Every entry in this file is a machine-learned estimate of what the listed functional would return, not a calculated or measured result. Some random noise has been added.

Density functional theory with ML-estimated HSE06 puts the neutral binding energy (referenced to the two isolated neutral defects, positive if pairing is favoured) for silicon with Br occupying one Si site sitting right next to Sc occupying one Si site at about 2.7 eV.
According to ML-estimated r2SCAN+rVV10, the film-substrate work of separation (including relaxation, with the impurity remaining on the surface where it is more stable) for the Ta(110)/LiYF4(101) (scheelite structure) junction incorporating B impurities at 1.1e15 cm⁻² (remark: this method failed a lab check: a work of adhesion's change between two substrates) equals 0.78 J/m².
The ML-estimated HSE06 value of the interstitial trapping energy for the Ag interstitial trapped by the BV complex in Ge (remark: all defects neutral) is 3.9 eV.
The neutral complex binding energy that ML-estimated HSE06 assigns to Nb at a site normally held by Ga immediately neighbouring Cd substituting for Ga in In0.5Ga0.5As, with In and Ga in alternate (001) planes (the real alloy is mostly random) is 1.02 eV.
At the ML-estimated r2SCAN level, the work of separation for the Pd(111)/Nb2O5(111) (B-type pentoxide structure) interface after the addition of 5.0e14 N atoms per square centimetre (remark: not checked against measurements) is 0.2 J/m².
